Compound & Symmetry & Case & Functional & Remark & Result \\
\hline
AuGd$_2$N$_3$ & Immm, orthorhombic & neutral nitrogen-site vacancy (V$_\text{N}$), N-rich regime & ML-DFT-r2SCAN & - & formation energy 0.47 eV \\
Al$_2$HgAgS$_4$ & Pc, monoclinic & - & ML-DFT-r2SCAN & - & shear modulus 19.8 GPa \\
AlLuSc$_2$Li$_4$SiS$_6$ & Cm, monoclinic & - & ML-HSEsol & - & predicted band gap 0.94 eV \\
PuSr$_3$Na$_2$S$_6$ & C2/m, monoclinic & - & ML-DFT-r2SCAN & - & electron effective mass 15.1 m_e \\
(010) Si$_2$RhIr$_2$ surface & Cmcm, orthorhombic & - & ML-DFT-r2SCAN & - & work function 5.01 eV \\
IrSr on an a-Al$_2$O$_3$ substrate, interfacial oxygen 7 nm⁻² & - & - & ML-DFT-r2SCAN & a learned potential made the glass; this method failed a lab check & effective work function 3.51 eV \\
HfSn on α-Ga2O3(0001) & - & - & ML-DFT-r2SCAN & - & interface energy -3.53 J/m² \\
cubic TaC (100)/cubic Li$_2$S (111) & - & - & ML-r2SCAN+rVV10 with HSE06 band edges & this method failed a lab check & electron barrier 1.80 eV \\
melt-quenched amorphous 72GeO$_2$-14SiO$_2$-14ZrO$_2$ (mol%) & - & - & ML-DFT-r2SCAN & a learned potential made the glass & static dielectric constant 6.74 \\
Sb(0001) on Ta2O5(110) (B-type pentoxide structure) & - & - & ML-r2SCAN+rVV10 & this method failed a lab check & work of separation 0.41 J/m² \\
Au$_2$Zn$_{10}$MgBa$_2$ & P4mm, tetragonal & - & ML-DFT-r2SCAN & - & plasma frequency 4.86 eV \\
Ti$_3$SiZn & Cmcm, orthorhombic & neutral titanium-site vacancy (V$_\text{Ti}$), Ti-rich regime & ML-DFT-r2SCAN & - & formation energy 2.66 eV \\
AuSbTe4 & C2/m & - & ML-DFT-r2SCAN & - & predicted band gap 0.00 eV \\
(081) Cu$_6$Th$_5$ surface & Cmmm, orthorhombic & - & ML-DFT-r2SCAN & - & work function 3.32 eV \\
amorphous Te58Zr30Ti12 oxide & - & - & ML-r2SCAN+rVV10 & a learned potential made the glass & density 5.18 g/cm³ \\
In$_{0.75}$Ga$_{0.25}$As$_{0.6875}$P$_{0.3125}$/In$_{0.875}$Ga$_{0.125}$As$_{0.6875}$P$_{0.3125}$ interface grown on AlAs$_{0.8125}$Sb$_{0.1875}$(001) & - & - & ML-HSE06+SOC & this method failed a lab check & electron barrier from the first layer into the second -0.05 eV \\
BaLi$_2$As$_2$ & I4/mmm, tetragonal & - & ML-r2SCAN+rVV10 & - & predicted band gap 0.00 eV \\
Na6CoCl8 & R-3m & - & ML-DFT-HSE06 & - & formation energy -1.82 eV/atom \\
UBi$_2$NaS$_6$ & R3, rhombohedral & - & ML-r2SCAN+rVV10 & - & bulk modulus 43.1 GPa \\
Ag3NbSe2O2 & Cmm2 & - & ML-r2SCAN and r2SCAN+rVV10 & - & static dielectric constant 7.7 \\
tetragonal NbP (101) with a rhombohedral RbSmS$_2$ (10$\bar{1}$4) overlayer & - & - & ML-r2SCAN+rVV10 & this method failed a lab check & work of separation 1.09 J/m² \\
(0001) AlPdLiF$_6$ surface & P$\bar{3}$1c, trigonal & from the bulk band edges & ML-DFT-HSE06 & - & ionization potential 9.89 eV \\
β-Al$_{0.75}$In$_{0.25}$GaO$_3$/β-Al$_{1.5}$In$_{0.5}$O$_3$ interface grown on β-Ga$_2$O$_3$(010) & - & - & an ML model of a dielectric-dependent hybrid+SOC & this method failed a lab check & electron barrier from the first layer into the second 0.30 eV \\
melt-quenched amorphous Si$_{28}$Ge$_{28}$Te$_{44}$ & - & - & ML-r2SCAN+rVV10 & a learned potential made the glass & Young's modulus 33.5 GPa \\
Co$_4$B$_3$ & C2/c, monoclinic & - & ML-DFT-r2SCAN & - & mean linear thermal expansion at 300 K 8.7 ppm/K \\
PdNiMn$_2$ & P4/mmm, tetragonal & - & ML-DFT-r2SCAN & - & shear modulus 77 GPa \\
indium phosphide & P6$_3$mc, hexagonal & neutral indium-site vacancy (V$_\text{In}$), In-rich regime & ML-DFT-r2SCAN & - & formation energy 4.56 eV \\
Zn$_3$Mg$_3$Ba$_2$S$_9$ & Cm, monoclinic & - & ML-DFT-r2SCAN & - & bulk modulus 49.7 GPa \\
(331) NiVP surface & F$\bar{4}$3m, cubic & - & ML-RPBE & - & adsorption energy of O by RPBE -1.08 eV \\
IrY$_2$Si$_2$ & C2/m, monoclinic & - & ML-DFT-r2SCAN & - & predicted band gap 0.00 eV \\
hexagonal WS$_2$ (0001)/hexagonal CdSe (11$\bar{2}$0) interface & - & - & ML-r2SCAN+rVV10 with HSE06 band edges & - & valence offset (film less substrate) 0.60 eV \\
PtFe$_2$Mn & I4/mmm, tetragonal & - & ML-DFT-r2SCAN & - & resistivity at 300 K 13.0 μΩ cm \\